Estimates, from a fitted model

# ML-estimated band gap [electron-volts]; ML-estimated indentation hardness [GPa]; ML-estimated volume per atom [Å³]; ML-estimated electronic permittivity
lithium calcium gallium fluoride LiCaGaF6: 10.3 2.67 12.11 1.97
europium barium selenide Eu0.99Ba0.01Se: 2.2 1.92 29.8 6.1
Nd6TmRu4BiO20: 0.68 9.4 13.16 6.6
KGePSe4: 2.1 1.13 28.4 5.9
aluminum silver selenide Al5AgSe8: 2.8 2.85 24.4 5.5
potassium tungsten bromide K2WBr6: 1.5 0.91 31.2 3.84
PbSe0.05S0.95: 0.45 0.65 26.2 17.9
DyNi2GeS4: 1.1 4.07 18.16 9.9
AgGaGeSe3.68S0.32 (I-42d, no. 122): 2.0 3.01 24.5 7.1
LiSm2In3Si2O12: 4.7 7.6 12.45 3.43
CaCeAgS3: 2.2 2.19 22.9 5.8
cesium sodium fluoride Cs0.85Na0.15F: 9.4 0.64 24.7 2.19
Rb4Ag9Sb4S11.8F0.2: 2.0 1.13 25.3 6.0
Sn0.07Te0.06Pb0.93Se0.94: 0.15 0.52 29.0 24.9
GaP0.933Sb0.067: 2.0 8.6 20.8 9.5
Dy2.85Sc0.15Al0.5SiS7: 2.5 4.57 20.8 6.3
Cd3C2N4Cl2: 3.8 1.60 16.48 3.72
AsSeBr0.98Cl0.02: 2.0 0.61 27.4 7.5
indium gallium zinc telluride InGaZnTe4: 1.5 2.11 31.2 8.6
Cs3V2SbSe11: 1.2 1.11 31.5 6.2
Li0.5Zn0.35Ge1.5Ga0.65N3: 3.4 14.7 11.47 4.75
Co2GeS4: 1.1 4.84 16.78 10.6
TeZnAlSb: 2.0 2.73 28.5 8.8
In3AlAs4: 0.9 4.27 26.4 10.6